Surrogate-model predictions

Crystal; Symmetry; System; Method; Result
m-hafnium(IV) oxide; -; Na atom occupying a Hf lattice site neighboring a Zr atom occupying a Hf lattice site; ML-estimated hybrid DFT (HSE06); E_b for neutral pair from neutral constituents (isolated defects minus complex) 0 eV
alpha-quartz SiO2; P3221; P on Si's site next to interstitial H; estimated hybrid DFT (HSE06); E_b for P_Si^{1-} + H_i^{1-} -> (P_Si–H_i)^{2-} (isolated defects minus complex) 0.09 eV
alpha-Al2O3; R-3c; Si on Al's site next to Sn on Al's site; ML-hybrid DFT (HSE06); E_b for Si_Al^{3-} + Sn_Al^{1-} -> (Si_Al–Sn_Al)^{4-} (isolated defects minus complex) 0.44 eV